Read every value below as a machine-learned estimate of what the stated method would give, not as a calculation or measurement. Some random noise has been added.

Evaluating the E_bind for neutral pair from neutral constituents (energy released on pairing) for Zn on Si's site next to interstitial Ti in diamond cubic Si (Fd-3m) with ML-HSE06 gives 2.4 eV.
Evaluating the complex binding energy (neutral defects, positive means attraction) for a hafnium-for-silicon substitution complexed with a zinc interstitial defect (Hf_Si–Znᵢ) in zinc-blende SiGe (F-43m, an ordered alloy) with ML-HSE06 gives 2.2 eV.
Method: ML-r²SCAN+rVV10; property: work of separation (relaxed, with the impurity staying on whichever surface gives the lower energy); structure: Sc-ended ScB₂ (112̄1) (aluminium diboride structure) covered first with chlorine at 2/3 monolayer coverage and then with NiAl (110) (remark: this method has passed no lab check, and failed one on pairs that react); value: 0.52 J m-2.
The E_b (positive = bound) for neutral pair from neutral constituents for Nb_Si-Liᵢ in diamond cubic Si, according to ML-HSE06, is 1.42 eV.
ML-HSE06 | Na on Al's site next to Sb on Al's site in wurtzite AlN (P63mc) | pairing energy (positive = bound) for neutral pair from neutral constituents | about 5.6 eV
In the case of interstitial F next to interstitial Mo in ZrSiO4 (I41/amd), the binding energy Eb for neutral pair from neutral constituents (positive if bound) from ML-HSE06 is 5.06 eV.
With exchange and correlation described by ML-HSE06, the binding energy E<sub>b</sub> (positive = bound) for neutral pair from neutral constituents for P<sub>O</sub>-H<sub>i</sub> in beta-gallium oxide is 1.1 eV.
The ML-r2SCAN value of the work of separation after relaxation for a layer of Ir (001) on a substrate of Ga₂O₃ (100) (β-gallia structure) with chlorine at an areal density of 4.3 nm^-2 sandwiched between them (remark: not checked against measurements) is about 0.1 J m-2.
For the overall cluster binding energy (all species neutral, positive when more stable than the fully separated parts) of a vacancy whose nearest neighbours include two As and two Be in diamond-cubic germanium, ML-HSE06 yields about 4.6 eV.
In ML-r2SCAN, the segregation energy (best interface site versus semiconductor bulk, negative values favour pile-up) associated with carbon occupying one Si site located at the Si (001)/HfGe boundary (remark: an idealized interface) is -1.2 eV.
In the ML-r²SCAN+rVV10 description of the TiN (001)/VB (111) (CrB structure) interface with fluorine at 5.7 atoms per nm² (remark: this method has passed no lab check, and failed one on pairs that react), the relaxed interfacial work of separation is about 1.1 J m-2.
The value we adopt for the ML-HSE06 complex binding energy (positive means attraction) for neutral defects of Zr on B's site next to interstitial Ta in cubic BAs (F-43m) is 1.9 eV.
The predicted segregation energy (final minus initial energy as the dopant leaves the semiconductor interior for the best interface site) for the molybdenum interstitial at the buried interface of Y₂O₃-covered SiGe (001) (remark: an idealized interface; a learned potential made the glass), using ML-r2SCAN, is -1.02 eV.
The ML-HSE06 functional places the Eb (positive = bound) for neutral pair from neutral constituents for Y on Ge's site next to interstitial Co in diamond-cubic Ge (Fd-3m) at 1.9 eV.
According to ML-HSE06, the complex binding energy (neutral defects, positive if bound) for the In_Ge-Zr_Ge associate in diamond-cubic Ge equals -0.1 eV.
Note on a P–S defect pair (P_O–S_O) in sinoite (Si2N2O): binding energy Eb (neutral defects, energy released on pairing) with ML-HSE06 is about -0.2 eV.
The ML-r2SCAN number for the relaxed work of separation (impurity left on the energetically preferred surface) of Al₃Sc (111) on HfC (001) (rock salt structure) with chromium at a dose of 9.3e14 cm^-2 between them (remark: not checked against measurements) is 3.0 J m-2.
